Estimates, from a fitted model

For each compound: ML-estimated θ_D [K]; ML-estimated atomic volume [Å³]; ML-estimated thermal conductivity [W/(m K)]; ML-estimated bulk modulus [GPa]
CaZr9O17 | 566 12.04 2.9 180
GaP0.21Sb0.79 | 292 26.5 7.4 64
TiSe4Ag4 | 166 23.6 0.36 40
MgMo2 | 372 16.88 26 160
YRh3B0.53C0.47 | 365 14.16 20 190
CrI0.2F2.8 | 370 13.59 2.5 32
Co2RhH6 | 496 6.25 21 130
Dy26Zn8In9 | 215 26.4 4.2 57